Estimated by a model fitted to DFT

compound  space group  case  functional  remark  result
tetragonal GeO2  -  Sb on Ge's site next to W on Ge's site  estimated HSE06  -  Fermi-level-dependent binding energy at mid-gap -0.66 eV
monoclinic ZrO2  -  extra Fe atom between lattice sites next to a single Zn atom replacing Zr  ML-estimated HSE06  shallow levels aren't counted  transition level for 0/-1 relative to the VBM 2.9 eV
monoclinic HfO2  -  As on O moving with a neighbouring V_O [+1]  surrogate r2SCAN  -  kinetic barrier to long-range diffusion 2.81 eV
SiC  -  S_C–V_C complex, q = -1, 3C  estimated HSE06  -  migration energy 3.86 eV
cubic diamond (C)  -  interstitial vanadium paired with a substitutional Mg dopant  ML-estimated HSE06  -  E$_{bind}$ (energy released on pairing) for Mg$_{\mathrm{C}}$[0] + vanadium$_{\mathrm{i}}$[+] → (Mg$_{\mathrm{C}}$–vanadium$_{\mathrm{i}}$)[+] 4.96 eV
HfZrO4  Pc  vacant Zr site paired with Ag substituting for Zr at nearest-neighbour distance, an ordered alloy  surrogate HSE06  shallow levels aren't counted  thermodynamic charge transition level (-4/-5) from the valence band 2.29 eV
wurtzite AlN  P63mc  complex of iron replacing an aluminum atom and an extra, interstitial lithium atom  ML-predicted HSE06  -  association energy for Fe_Al(-1) + Li_i(+1) → Fe_Al–Li_i(0) 1.08 eV
wurtzite ZnO  -  B_Zn-Ca_Zn complex  surrogate HSE06  -  defect-pair binding energy for B_Zn(+1) + Ca_Zn(0) → B_Zn–Ca_Zn(+1) 0.29 eV
SiGe  -  Fe in interstitial configuration in charge state +3, ordered zinc-blende  ML-predicted HSE06  -  migration barrier 0.95 eV
h-BN  P63/mmc  As_B-Y_B complex  surrogate HSE06  shallow levels aren't counted  location of ε(0/-1) above the valence band edge 4.92 eV
ZnTe  -  Fe on the Zn site paired with a Zn vacancy, q = 0, zinc-blende  surrogate HSE06  -  rate-limiting migration barrier 1.4 eV
α-quartz SiO2  P3221  complex of Be in place of one Si atom and a F atom at an interstitial site  ML-HSE06  shallow levels aren't counted  0/-1 level, VBM-referenced 1.62 eV
wurtzite GaN  -  molybdenum substituting for gallium paired with interstitial lithium  ML-predicted HSE06  -  reaction energy gain for Mo_Ga(0) + Li_i(+1) → Mo_Ga–Li_i(+1) 0.24 eV
zircon, ZrSiO4  -  interstitial Re atom in charge state +2  ML-HSE06  -  migration barrier 1.23 eV
crystalline InGaZnO4, with Ga and Zn ordered in rows  -  Sn at a site normally held by Ga immediately neighbouring substitutional Na on the Zn site  ML-estimated HSE06  -  binding energy (positive if they attract) (Fermi level at the valence band's top) -0.04 eV
wurtzite BeO  P63mc  complex of a vacancy on the O site and interstitial Cu  surrogate HSE06  -  pair binding energy at total charge +3 -0.66 eV
β-Si3N4  -  Se_N-V_Si pair  surrogate HSE06  shallow levels aren't counted  ε(+2/+1) above the valence band maximum 0.12 eV
hafnon, HfSiO4  -  B-on-Hf substitution adjacent to Be at a site normally held by Si  surrogate HSE06  -  binding energy of the pair in charge state 0 1.75 eV
bulk 2H-MoS2  -  Li replacing a Mo atom paired with an extra, interstitial N atom  ML-estimated HSE06  -  binding energy (positive if they attract) (Li_Mo(0) + N_i(+1) → Li_Mo–N_i(+1)) 1.7 eV
ZB GaAs  -  interstitial Li next to interstitial Mn  ML-estimated HSE06  shallow levels aren't counted  energy of the +1/0 transition above the valence band top 1.31 eV
anatase TiO2  -  complex of copper replacing a titanium atom and an extra, interstitial fluorine atom  ML-predicted HSE06  shallow levels aren't counted  E(-2/-4) − E_VBM 2.06 eV
CuAu-I ordered InGaAs2  P-4m2  Y at a site normally held by In next to the Si-on-Ga substitution, an ordered alloy  ML-estimated HSE06  -  equilibrium binding energy at the valence band's top 0.01 eV
rhombohedral LaAlO3  -  nearest-neighbor pair of a hydrogen atom at an interstitial site and copper substituting for lanthanum  ML-HSE06  -  energy gain upon Cu_La(-1) + H_i(+1) → Cu_La–H_i(0) 1.16 eV
hexagonal La2O3  -  complex of a hafnium atom occupying a lanthanum site and titanium in place of one lanthanum atom  surrogate HSE06  shallow levels aren't counted  transition level above valence band (+2/+1) 3.9 eV